AlAs0.125P0.75Sb0.125/Ge0.59375Si0.40625 on Zn0.0625Cd0.9375S(110) was studied in ML-HSE06 + SOC (remark: this method failed a lab check), where its CBO (Si0.40625Ge0.59375 relative to AlAs0.125P0.75Sb0.125) equals -0.1 eV.
Within ML-HSE06 + SOC, Hg0.4375Cd0.1875Mg0.375Te/CdTe on CdTe(001) (remark: this method failed a lab check) is found to have a CBO (CdTe relative to Hg0.4375Cd0.1875Mg0.375Te) of 0.2 eV.
Within ML-HSE06 + SOC, Zn0.375Cd0.625Se/InAs on InAs(001) (remark: this method failed a lab check) is found to have a CBO (InAs relative to Zn0.375Cd0.625Se) of -0.4 eV.
Within ML-HSE06 + SOC, In0.4375Al0.375Ga0.1875As/Al0.5In0.5As on InAs0.875P0.125(001) (remark: this method failed a lab check) is found to have a CBO (In0.5Al0.5As relative to In0.4375Al0.375Ga0.1875As) of 0.2 eV.
Ga0.625Al0.375As/In0.25Al0.25Ga0.5As on Al0.9375Ga0.0625As(001) was studied in ML-HSE06 + SOC (remark: this method failed a lab check), where its CBO (In0.25Al0.25Ga0.5As relative to Al0.375Ga0.625As) equals -0.3 eV.
In0.5Ga0.5As/AlSb on InP(001) was studied in ML-HSE06 + SOC (remark: this method failed a lab check), where its CBO (AlSb relative to In0.5Ga0.5As) equals 0.8 eV.
InAs/GaSb0.9375P0.0625 on In0.375Al0.625Sb(001) was studied in ML-HSE06 + SOC (remark: this method failed a lab check), where its CBO (GaP0.0625Sb0.9375 relative to InAs) equals 0.7 eV.
InP0.625As0.375/Ga0.625In0.375As on InP(001) was studied in ML-HSE06 + SOC (remark: this method failed a lab check), where its CBO (In0.375Ga0.625As relative to InAs0.375P0.625) equals -0.1 eV.
GaAs/In0.1875Al0.5Ga0.3125As0.375P0.625 on GaP(001) was studied in ML-HSE06 + SOC (remark: this method failed a lab check), where its CBO (In0.1875Al0.5Ga0.3125As0.375P0.625 relative to GaAs) equals -0.3 eV.
Within ML-HSE06 + SOC, Ga0.8125Al0.1875As/Ga0.0625In0.9375P on GaAs(001) (remark: this method failed a lab check) is found to have a CBO (In0.9375Ga0.0625P relative to Al0.1875Ga0.8125As) of -0.3 eV.
Sn0.0625Si0.9375/GaSb on Si0.5Ge0.5(001) was studied in ML-HSE06 + SOC (remark: this method failed a lab check), where its CBO (GaSb relative to Si0.9375Sn0.0625) equals 0.4 eV.
GaSb/AlSb0.75As0.25 on InAs(001) was studied in ML-HSE06 + SOC (remark: this method failed a lab check), where its CBO (AlAs0.25Sb0.75 relative to GaSb) equals 0.2 eV.
GaSb0.125As0.875/In0.8125Ga0.1875As0.3125P0.6875 on InP(001) was studied in ML-HSE06 + SOC (remark: this method failed a lab check), where its CBO (In0.8125Ga0.1875As0.3125P0.6875 relative to GaAs0.875Sb0.125) equals 0.0 eV.
AlSb0.3125As0.6875/Hg0.375Zn0.625S0.6875Se0.3125 on ZnSe(001) was studied in ML-HSE06 + SOC (remark: this method failed a lab check), where its CBO (Hg0.375Zn0.625S0.6875Se0.3125 relative to AlAs0.6875Sb0.3125) equals -0.7 eV.
Within ML-HSE06 + SOC, GaAs/GaP on GaP(110) (remark: this method failed a lab check) is found to have a CBO (GaP relative to GaAs) of 0.3 eV.
GaSb0.625As0.375/Ga0.875In0.125Sb on In0.9375Ga0.0625P(001) was studied in ML-HSE06 + SOC (remark: this method failed a lab check), where its CBO (In0.125Ga0.875Sb relative to GaAs0.375Sb0.625) equals 0.2 eV.